Output of a DFT surrogate (not first-principles results):

BeO$_{6}$Sb$_{2}$ (space group P4$_{2}$/mnm) | ML-r2SCAN meta-GGA | optical permittivity ε$_{opt}$: 3.92
Cd$_{2}$CoMnO$_{10}$Si$_{2}$ (space group P$\bar{1}$) | ML-HSE06, on the structure from r2SCAN+U | optical permittivity ε$_{opt}$: 4.61
La$_{2}$O$_{6}$PuRb$_{3}$ (space group C2/m) | ML-r2SCAN and HSE06 | optical permittivity ε$_{opt}$: 3.51
C$_{2}$H$_{8}$B$_{2}$F$_{6}$NaNS (space group Cmcm) | ML-r2SCAN and r2SCAN+rVV10 | optical permittivity ε$_{opt}$: 2.18
Sr3Sc2O6 (space group I4/mmm) | ML-HSE06, on the structure from r2SCAN | optical dielectric constant ε$_{∞}$ calculated with HSE06: 3.60
FeO$_{9}$V$_{3}$ (space group P2$_{1}$) | ML-HSE06 hybrid DFT | optical permittivity ε$_{opt}$: 3.98
InNaO$_{2}$ (space group P2$_{1}$/c) | ML-r2SCAN meta-GGA | electronic contribution to the dielectric constant from r2SCAN: 3.61
As$_{14}$Cd$_{3}$Mg$_{6}$ (space group P1) | ML-r2SCAN meta-GGA | electronic contribution to the dielectric constant from r2SCAN: 9.7
BeN$_{3}$OPSi (space group R3) | ML-HSE06 hybrid DFT | optical permittivity ε$_{opt}$: 3.58
Ca$_{25}$Mg$_{7}$O$_{32}$ (space group Fmmm) | ML-HSE06 hybrid DFT | optical permittivity ε$_{opt}$: 3.23
Ag$_{2}$Ca$_{2}$CoO$_{2}$Se$_{2}$ (space group I4/mmm) | ML-r2SCAN and PBEsol+U | optical permittivity ε$_{opt}$: 7.99
Sr2CeUO6 (space group P21/c) | ML-HSE06 hybrid DFT | optical permittivity ε$_{opt}$: 3.88